formula	functional	Wad (unrelaxed) [J m⁻²]
monolayer arsenene on Pt(111)	ML-r²SCAN+rVV10	1.91